Machine-learning estimates, not calculations

Calculations on P on Ca's site next to Y on Ca's site in CaF2 (Fm-3m) with ML-predicted HSE06 yield an association energy (energy cost of separating the pair) for (P_Ca–Y_Ca)⁻² formed from P_Ca⁻³ + Y_Ca⁺¹ of 1.52 eV.
Calculations on a Se–As defect pair (SeP–AsIn) in ZB InP with ML-estimated HSE06 yield an association energy (energy cost of separating the pair) for neutral pair from neutral constituents of 0.59 eV.
With ML-predicted HSE06, we obtain for a W–Mo defect pair (WGe–MoGe) in rutile GeO₂ an association energy (energy cost of separating the pair) for (Mo_Ge–W_Ge)⁰ formed from Mo_Ge⁰ + W_Ge⁰ of 0.56 eV.
With ML-HSE06, we obtain for a Li–Ag defect pair (Liᵢ–Ag_Si) in Si-I an association energy (energy cost of separating the pair) for (Ag_Si–Liᵢ)⁰ formed from Ag_Si⁻¹ + Liᵢ⁺¹ of 0.85 eV.
With surrogate HSE06, we obtain for a Li–Al defect pair (LiHf–AlHf) in ferroelectric orthorhombic HfO₂ an association energy (energy cost of separating the pair) for (Al_Hf–Li_Hf)⁻² formed from Al_Hf⁻¹ + Li_Hf⁻¹ of 0.86 eV.
Calculations on a H–Ca defect pair (Hᵢ–Ca_In) in InGaZnO₄ (P2/m, No. 10) (an ordered alloy) with ML-estimated HSE06 yield an association energy (energy cost of separating the pair) for (Ca_In–Hᵢ)⁰ formed from Ca_In⁻¹ + Hᵢ⁺¹ of 0.7 eV.
With ML-HSE06, we obtain for interstitial Co next to interstitial F in monoclinic ZrO2 (P21/c) an association energy (energy cost of separating the pair) for (Coᵢ–Fᵢ)⁺² formed from Coᵢ⁺² + Fᵢ⁰ of 0.75 eV.
Calculations on a Hf–F defect pair (HfMo–FS) in 2H-MoS₂ with surrogate HSE06 yield an association energy (energy cost of separating the pair) for (F_S–Hf_Mo)⁻² formed from F_S⁰ + Hf_Mo⁻² of 0.78 eV.
Calculations on Be on Si's site next to interstitial Cu in 4H-SiC (P63mc) with ML-estimated HSE06 yield an association energy (energy cost of separating the pair) for (Be_Si–Cuᵢ)⁻¹ formed from Be_Si⁻² + Cuᵢ⁺¹ of 2.29 eV.
Calculations on C on N's site next to interstitial Cl in BN (F-43m) with ML-estimated HSE06 yield an association energy (energy cost of separating the pair) for neutral pair from neutral constituents of 4.88 eV.
Calculations on a Cl–vacancy defect pair (Clᵢ–Vac_Ga) in zincblende GaP (F4̄3m, No. 216) with ML-estimated HSE06 yield an association energy (energy cost of separating the pair) for Fermi level at the conduction band minimum of 0.11 eV.
With ML-predicted HSE06, we obtain for a La–Hf defect pair (LaZr–HfSi) in ZrSiO₄ (I4₁/amd, No. 141) an association energy (energy cost of separating the pair) for (Hf_Si–La_Zr)⁺¹ formed from Hf_Si⁺¹ + La_Zr⁰ of 0.16 eV.
With surrogate HSE06, we obtain for a Te–Fe defect pair (TeAs–FeGa) in CuAu-I ordered In₀.₅Ga₀.₅As (an ordered alloy) an association energy (energy cost of separating the pair) for (Fe_Ga–Te_As)⁰ formed from Fe_Ga⁻¹ + Te_As⁺¹ of 0.54 eV.
With ML-estimated HSE06, we obtain for a Cu–Sn defect pair (Cuᵢ–Sn_Al) in α-Al₂O₃ (R3̄c, No. 167) an association energy (energy cost of separating the pair) for neutral pair from neutral constituents of 3.14 eV.
With surrogate HSE06, we obtain for Y on Si's site next to Zr on Si's site in alpha-quartz SiO2 (P3221) an association energy (energy cost of separating the pair) for (Y_Si–Zr_Si)⁰ formed from Y_Si⁰ + Zr_Si⁰ of 0.42 eV.
Calculations on Sc on Hf's site next to Zn on Hf's site in HfZrO4 (Pc) (an ordered alloy) with ML-estimated HSE06 yield an association energy (energy cost of separating the pair) for neutral pair from neutral constituents of 0.82 eV.
With estimated HSE06, we obtain for S on Ge's site next to Se on Ge's site in diamond-cubic Ge (Fd-3m) an association energy (energy cost of separating the pair) for (S_Ge–Se_Ge)⁰ formed from S_Ge⁰ + Se_Ge⁺² + 2 e⁻ of 1.87 eV.
Calculations on a Re–As defect pair (ReAl–AsAl) in w-AlN with ML-HSE06 yield an association energy (energy cost of separating the pair) for (As_Al–Re_Al)⁻² formed from As_Al⁻¹ + Re_Al⁻¹ of 0.95 eV.
Calculations on an In–Cu defect pair (InGa–CuGa) in β-Ga₂O₃ with ML-predicted HSE06 yield an association energy (energy cost of separating the pair) for (Cu_Ga–In_Ga)⁰ formed from Cu_Ga⁰ + In_Ga⁰ of 0.05 eV.
With ML-estimated HSE06, we obtain for a N–N defect pair (NO–NO) in hexagonal La₂O₃ an association energy (energy cost of separating the pair) for (N_O–N_O)⁺³ formed from N_O⁺¹ + N_O⁺² of 2.79 eV.
Calculations on a Nb–Mo defect pair (NbSn–MoSn) in rutile SnO₂ (P4₂/mnm, No. 136) with estimated HSE06 yield an association energy (energy cost of separating the pair) for Fermi level at the valence band maximum of -0.5 eV.
Calculations on a C–B defect pair (Cᵢ–B_Ti) in rutile TiO₂ with surrogate HSE06 yield an association energy (energy cost of separating the pair) for Fermi level at the host's own trapped hole's level of 1.34 eV.
With ML-predicted HSE06, we obtain for a Re–C defect pair (ReCu–CO) in cuprite Cu₂O an association energy (energy cost of separating the pair) for (C_O–Re_Cu)⁰ formed from C_O⁻¹ + Re_Cu⁺¹ of 2.17 eV.
With ML-HSE06, we obtain for a vacancy–In defect pair (VN–InGa) in wurtzite GaN an association energy (energy cost of separating the pair) for Fermi level in the middle of the gap of 0.57 eV.
With ML-estimated HSE06, we obtain for a Be–N defect pair (Beᵢ–N_O) in bixbyite In₂O₃ (Ia3̄, No. 206) an association energy (energy cost of separating the pair) for neutral pair from neutral constituents of 2.2 eV.
Calculations on an In–Cd defect pair (InGa–CdGa) in ZB GaAs with ML-estimated HSE06 yield an association energy (energy cost of separating the pair) for Fermi level in the middle of the gap of -0.03 eV.
With ML-predicted HSE06, we obtain for Ge on Hf's site next to P on Si's site in HfSiO4 (I41/amd) an association energy (energy cost of separating the pair) for (Ge_Hf–P_Si)⁻¹ formed from Ge_Hf⁻² + P_Si⁺¹ of 1.03 eV.
Calculations on a Zr–Ti defect pair (ZrZn–TiZn) in B4 ZnO with surrogate HSE06 yield an association energy (energy cost of separating the pair) for (Ti_Zn–Zr_Zn)⁺² formed from Ti_Zn⁺¹ + Zr_Zn⁺² + e⁻ of -0.34 eV.
Calculations on an In–B defect pair (InBe–BBe) in bromellite (BeO) with estimated HSE06 yield an association energy (energy cost of separating the pair) for (B_Be–In_Be)⁻⁴ formed from B_Be⁻³ + In_Be⁻¹ of 1.08 eV.
Calculations on a P–Be defect pair (PSi–BeSi) in β-Si₃N₄ (P6₃/m, No. 176) with ML-HSE06 yield an association energy (energy cost of separating the pair) for (Be_Si–P_Si)⁺¹ formed from Be_Si⁰ + P_Si⁺¹ of 0.4 eV.
With ML-estimated HSE06, we obtain for Ga on Ce's site next to Ti on Ce's site in ceria (CeO2) (Fm-3m) an association energy (energy cost of separating the pair) for neutral pair from neutral constituents of 0.56 eV.
With estimated HSE06, we obtain for a H–W defect pair (Hᵢ–W_C) in C (Fd3̄m, No. 227) an association energy (energy cost of separating the pair) for neutral pair from neutral constituents of 2.63 eV.